Estimates for ideal, clean interfaces

Compound  Functional  Ideal work of separation [J/m2]
R-3m NaHoS2(10-11) on Cmcm CaPtO3(110)  estimated r²SCAN+rVV10  1.8